Surrogate-model predictions

- 2H-WS2 [P63/mmc], Sc on W's site next to interstitial N: ML-estimated HSE06 binding energy (positive if they attract) (Sc_W(-1) + N_i(0) → Sc_W–N_i(-1)) 1.18 eV
- bixbyite indium oxide, (C_In + Cu_In) complex: estimated HSE06 binding energy (positive if they attract) (Fermi level at mid-gap) 1.12 eV
- zinc-blende ZnS [F-43m], Y on Zn's site next to Zn on S's site: surrogate HSE06 binding energy (positive if they attract) (Y_Zn(+1) + Zn_S(-1) → Y_Zn–Zn_S(0)) 1.14 eV
- fluorite-type calcium fluoride, vacancy-assisted diffusion of substitutional Se on F sites, q=+2: ML-predicted r²SCAN migration barrier 2.21 eV
- diamond-cubic silicon, vacancy-assisted diffusion of substitutional Fe on Si sites, q=+1: ML-predicted HSE06 migration barrier 1.48 eV
- ordered ferroelectric Hf₀.₅Zr₀.₅O₂, Siᵢ migration, q=-2: estimated r²SCAN migration barrier 0.92 eV
- rhombohedral perovskite lanthanum aluminate, (In_La + Ti_La) complex: ML-HSE06 (remark: shallow levels aren't counted) transition level above valence band (0/-1) 4.53 eV
- wurtzite gallium nitride, (Mg_Ga + Hᵢ) complex: ML-HSE06 binding energy (positive if they attract) (Fermi level at the valence band's top) 0.98 eV